{"formula": "ZrVNi", "sg": "#74", "xc": "ML-r2SCAN", "remark": "probably metallic, and in good metals electrons carry most of the heat", "theoretical minimum κ_L [W/(m K)]": 1.02}
{"formula": "Sn₆LaO₅", "sg": "#12", "xc": "ML-r2SCAN", "remark": "probably metallic, and in good metals electrons carry most of the heat", "theoretical minimum κ_L [W/(m K)]": 0.568}
{"formula": "Ca₂NiCu", "sg": "#11", "xc": "ML-r2SCAN", "remark": "probably metallic, and in good metals electrons carry most of the heat", "theoretical minimum κ_L [W/(m K)]": 0.661}
{"formula": "LaPt₂Ga₄Si", "sg": "#129", "xc": "ML-r2SCAN", "remark": "probably metallic, and in good metals electrons carry most of the heat", "theoretical minimum κ_L [W/(m K)]": 0.659}
{"formula": "BaAl₄In₃Ga₄Pd₈", "sg": "#129", "xc": "ML-r2SCAN", "remark": "probably metallic, and in good metals electrons carry most of the heat", "theoretical minimum κ_L [W/(m K)]": 0.650}
{"formula": "Sr₂YPd₄Ge₃", "sg": "#115", "xc": "ML-r2SCAN", "remark": "probably metallic, and in good metals electrons carry most of the heat", "theoretical minimum κ_L [W/(m K)]": 0.591}
{"formula": "Cr₈B₁₁", "sg": "#44", "xc": "ML-r2SCAN", "remark": "probably metallic, and in good metals electrons carry most of the heat", "theoretical minimum κ_L [W/(m K)]": 2.97}
{"formula": "CsRbEu₂P₈O₂₄", "sg": "#11", "xc": "ML-r2SCAN", "theoretical minimum κ_L [W/(m K)]": 0.88}
{"formula": "Hf₂Mo₂C₃", "sg": "#12", "xc": "ML-r2SCAN", "remark": "probably metallic, and in good metals electrons carry most of the heat", "theoretical minimum κ_L [W/(m K)]": 1.33}
{"formula": "NaMgBi", "sg": "#129", "xc": "ML-r²SCAN+rVV10", "theoretical minimum κ_L [W/(m K)]": 0.414}
{"formula": "Sr2LaMg", "sg": "P4mm", "xc": "ML-r2SCAN", "remark": "probably metallic, and in good metals electrons carry most of the heat", "theoretical minimum κ_L [W/(m K)]": 0.320}
{"formula": "RbNa₂PO₄", "sg": "#43", "xc": "ML-r2SCAN", "theoretical minimum κ_L [W/(m K)]": 0.94}